Estimates, from a fitted model

Mo₀.₁₄Nb₀.₈₆ has an ML-estimated C_11 of 258 GPa.